Learned estimates of DFT results for possibly hypothetical materials (not calculations):

ML-r2SCAN+rVV10 gives melt-quenched amorphous As13Se71Te16 (remark: a learned potential made the glass) an E_form of 0.07 eV atom⁻¹.